Estimated by a model fitted to DFT

{"compound": "hexagonal ZnO (10-10)/orthorhombic OsAs2 (010)", "method": "ML-r2SCAN+rVV10", "work of separation W_sep [J/m2]": 1.27}
{"compound": "orthorhombic Ru2Si (010)/orthorhombic V3B4 (001)", "method": "ML-r2SCAN+rVV10", "work of separation W_sep [J/m2]": 5.35}